compound; symmetry; functional; remark; result
crystalline Ru3Hf on amorphous Al2O3; -; ML-r2SCAN; a learned potential made the glass; work of separation with slabs frozen at the interface geometry 2.9 J m-2
Ba4SbNTe; Cmcm, orthorhombic; ML-r2SCAN+rVV10; -; hole effective mass 0.5 mₑ
amorphous Nb–Ga–Se (45 at.% Nb, 29 at.% Ga and 26 at.% Se); -; ML-r2SCAN+rVV10; a learned potential made the glass; E-modulus 98 GPa
Ba3BiI3; Pm-3m; ML-HSE06; -; electronic dielectric constant 5.2